# Estimates from a network trained on simulations for known or invented materials

Sc4Ta7Al4B16Mo [P4/mmm, #123] by ML-DFT-r2SCAN -> shear modulus 171 GPa
PtTa2Se6 [C2/m, #12], (11-2) face by an ML model of the study of adsorption in HSE06 (starting from r²SCAN's structures) -> adsorption energy of H by HSE06 0.04 eV
NbHfO4 [I-4m2, #119], (105) face by ML-r²SCAN+rVV10 -> surface energy 1.29 J/m²
Hf2Si on InP(001) by ML-DFT-r2SCAN -> interface energy 0.16 J/m²
AgMg3PdSb3O12 [Imma, #74], (101) face by ML-r²SCAN+rVV10 -> surface energy 1.40 J/m²
amorphous Ge0.09Sb0.25Se0.66 by an ML model of a learned potential -> density 4.81 g/cm³
TlLuF6 [R-3], interstitial Lu, in the growth that favours it most by ML-r²SCAN with HSE06 band edges (remark: further charges may be stable) -> formation energy with Fermi level in mid gap 0.67 eV
ReTiCa2O6 [P21/m, #11] by ML-r²SCAN+U -> electron effective mass 1.43 electron masses